A fitted model's guesses for possibly hypothetical materials (not calculations)

TiZn2/GaN(10-10) contact by ML-r²SCAN with HSE06 band edges (remark: this method failed a lab check) -> Schottky barrier height for electrons 0.61 eV
Cr5NiRh6 (No. 71) by ML-r2SCAN -> plasma frequency ωp 3.59 eV
ZnAl12 (No. 176) by ML-r2SCAN -> plasma frequency ωp 9.29 eV
crystalline AgMn on amorphous HfO2 by ML-r2SCAN (remark: a learned potential made the glass; this method failed a lab check) -> metal gate effective work function 4.06 eV